{"compound": "HfAl3/InAs(001) stack", "method": "ML-r2SCAN with HSE06 band edges", "remark": "this method failed a lab check", "n-type Schottky barrier [eV]": -0.49}
{"compound": "a-SiO2/a-HfO2 heterostructure with a ternary oxide interlayer of 50 cation% Al and 50 cation% B", "method": "ML-r2SCAN", "remark": "a learned potential made the glass; this method failed a lab check; the HfO2 is largely crystalline", "V_th shift [V]": 0.027}